A substitutional Zn impurity at the Al site in AlCdSbS (R3m) was studied in ML-r²SCAN+rVV10 with HSE06 band edges (remark: further charges may be stable), where its (1−/0) CTL above the VBM equals 0.03 eV.